Estimates, from a fitted model

As a reference point, dysprosium trihydride (DyH$_3$) has an ML-estimated incompressibility of 115 GPa. As a reference point, FeCoNiCu has an ML-estimated Knoop hardness of 2.03 GPa. As a reference point, FeZn2C4Cl2O4 has an ML-estimated modulus of rigidity of 15.4 GPa. As a reference point, ZnCo$_2$S$_4$ has an ML-estimated Debye θ of 540 K.